Predictions of a model fitted to DFT for known or invented materials

[an ML model of the study of a defect (r2SCAN, against HSE06's band edges)] orthorhombic Li2CuSnBS5 (space group C2221), Pt replacing Cu (remark: further charges may be stable): defect formation energy at mid-gap under the most favorable growth conditions = 2.1 eV
[ML-r2SCAN with HSE06 band edges] hexagonal Y3CuSnS7 (space group P63), vacant Sn site, growth conditions giving the lowest defect formation energy (remark: further charges may be stable): formation energy ΔEf with the Fermi level at the center of the bandgap = 2.8 eV
[ML-r2SCAN with HSE06 band edges] SrMg2N2 (space group P-3m1), Mg vacancy, in the growth that favours it most (remark: further charges may be stable): formation energy ΔEf with the Fermi level at the center of the bandgap = 2.4 eV
[an ML model of the study of a defect (r2SCAN, against HSE06's band edges, with one trapped carrier's self-interaction removed)] rhombohedral Sc3RhO6 (space group R-3), Mn replacing Sc (remark: further charges may be stable): defect formation energy at mid-gap under the most favorable growth conditions = 0.5 eV
[ML-r2SCAN with HSE06 band edges] orthorhombic YGaO3 (space group Pnma), Zn replacing O, growth conditions giving the lowest defect formation energy (remark: further charges may be stable): formation energy ΔEf with the Fermi level at the center of the bandgap = 3.7 eV
[ML-r2SCAN with HSE06 band edges] cubic lanthanum zirconium oxide (space group Fd-3m), S replacing O, growth conditions giving the lowest defect formation energy (remark: further charges may be stable): formation energy ΔEf with the Fermi level at the center of the bandgap = 1.9 eV
[ML-r2SCAN+rVV10 with HSE06 band edges] monoclinic MnPO3F (space group P21/c), interstitial O, growth conditions giving the lowest defect formation energy (remark: further charges may be stable): formation energy ΔEf with the Fermi level at the center of the bandgap = 1.8 eV
[ML-r2SCAN with HSE06 band edges] orthorhombic zinc indate (space group Imma), vacant In site, growth conditions giving the lowest defect formation energy (remark: further charges may be stable): formation energy ΔEf with the Fermi level at the center of the bandgap = 5.3 eV